Predictions of a model fitted to DFT for real and hypothetical materials (not simulated directly):

Compound & Functional & Remark & Work of separation per unit area [J/m^2] \\
\hline
Fe$_4$N (111)/AuSn (10$\bar{1}$1) & ML-r2SCAN+rVV10 & this method failed a lab check & 2.87 \\